| Compound | Space group | System | Method | Remark | Result |
|---|---|---|---|---|---|
| PtTe on InAs(001) | - | - | ML-r²SCAN with HSE06 band edges | this method failed a lab check | n-type SBH -0.3 eV |
| tetragonal TeO₂(101)/orthorhombic As₂O₅(101) interface, lattice match 2 | - | - | ML-r²SCAN+rVV10 | this method failed a lab check | ideal work of separation 0.8 J/m2 |
| SnS₂ (tin disulfide) | Fdd2, orthorhombic | point defect N_{S} | ML-HSE | further charges may be stable | (0/-) charge transition level above the VBM 1.5 eV |
| LiCuCo2 | R-3m | - | ML-r²SCAN | - | shear modulus G 49 GPa |
| Li2BaAsH | Cmcm | - | ML-r²SCAN | - | average electron effective mass 0.5 m_0 |
| ScHf₂NbCo₈ | R3m, rhombohedral | - | ML-r²SCAN | - | shear modulus G 81 GPa |
| R-3c Al2O3(0001) on P2/c YTaO4(001) | - | - | ML-r²SCAN+rVV10 | this method failed a lab check | ideal work of separation 1.6 J/m2 |
| Mg₂SnSiP₄ | I4̄, tetragonal | for T = 300 K | ML-r²SCAN | - | isotope-pure lattice thermal conductivity (LTC) 19 W/(m K) |
| HgZnF₆ | P1̄, triclinic | - | ML-r²SCAN | - | estimated electronic band gap 0.2 eV |
| a-SiYAlLaOx (Si:Y:Al:La = 55:23:20:2) | - | - | ML-r²SCAN | a learned potential made the glass | ε(0) 8 |
| LaTiO₂N (lanthanum titanium oxynitride) | Pna2₁, orthorhombic | (100) facet | ML-r²SCAN | - | valence band maximum below the vacuum level 5.2 eV |
| α-Ti₃SiC₂(0001)/columbite-type CaNb₂O₆(100) | - | - | ML-r²SCAN+rVV10 with HSE06 band edges | this method failed a lab check | n-type SBH 0.7 eV |
| β-(Al₀.₇₅Ga₀.₂₅)₂O₃–β-(Al₀.₃₇₅Ga₀.₆₂₅)₂O₃ heterointerface, strained to β-AlIn₀.₅Ga₀.₅O₃ (001) | - | - | an ML model of a dielectric-dependent hybrid with spin–orbit coupling | this method failed a lab check | conduction-band offset (β-Al₀.₇₅Ga₁.₂₅O₃ minus β-Al₁.₅Ga₀.₅O₃) -0.6 eV |
| (100) BaAl₂Se₄ surface | I4̄, tetragonal | - | ML-r²SCAN+rVV10 | - | valence band maximum below the vacuum level 6.0 eV |
| CaAgScSe2S | Cmcm | - | ML-HSE | - | high-frequency dielectric constant ε∞ 7.3 |
| Y₃SbSe₃ | I4₁32, cubic | point defect Vac_{Se}×, Se-rich regime | ML-r²SCAN+rVV10 | - | E_f 4.5 eV |
| C6H12As2 | P-1 | H vacancy | ML-r²SCAN+rVV10 with HSE06 band edges | further charges may be stable | (0/-) charge transition level above the VBM 3.4 eV |
| Zn₄Te₃Se | P4̄3m, cubic | - | ML-r²SCAN+rVV10 | - | average linear thermal expansion coefficient at 300 K 8 ppm/°C |
| LaMnNiO₆ | P312, trigonal | - | ML-HSE | - | estimated electronic band gap 1.7 eV |
| a-HfWOx (Hf:W = 52:48) | - | - | ML-r²SCAN+rVV10 | a learned potential made the glass | mass per unit volume 7.0 g/cm3 |
| YAu₂(SO₄)₄ | C2/m, monoclinic | - | ML-r²SCAN | - | average electron effective mass 8 m_0 |
| InGaAs (In content 25%)–Cd₀.₈₇₅Mg₀.₁₂₅S₀.₆₈₇₅Se₀.₃₁₂₅ heterointerface, strained to AlAs₀.₅P₀.₅ (001) | - | - | ML-HSE06 with spin–orbit coupling | this method failed a lab check | conduction-band offset (Cd₀.₈₇₅Mg₀.₁₂₅S₀.₆₈₇₅Se₀.₃₁₂₅ minus In₀.₂₅Ga₀.₇₅As) -0.3 eV |
| KCr(TeO₃)₂ | R3, rhombohedral | for T = 300 K | ML-r²SCAN+U | - | isotope-pure lattice thermal conductivity (LTC) 2.7 W/(m K) |
| La₂NaN | Cmcm, orthorhombic | - | ML-r²SCAN | - | shear modulus G 13 GPa |